Surrogate-model predictions

Within surrogate r2SCAN+rVV10, AlN(11-20)/ZnO(10-10) is found to have an ideal work of separation of 2.21 J m-2.